Rough figures, taken from calculations and perturbed at random

With approximate HSE06, we obtain for an extra H atom between lattice sites next to C substituting for O in HfO2 (space group Pca21) a +1/-1 level below the conduction band minimum of 3.21 eV.